Machine-learning estimates, not calculations

Pm-3m YZn(110) on P2/c MgWO4(110) / ML-predicted r2SCAN+rVV10 (remark: this method failed a lab check: work of separation) / work of separation 2.2 J/m²